Values estimated by a neural network for real and hypothetical materials (not calculations):

We ran ML-r²SCAN on HfS4 (P1) and found that its electronic permittivity by r2SCAN is 6.48.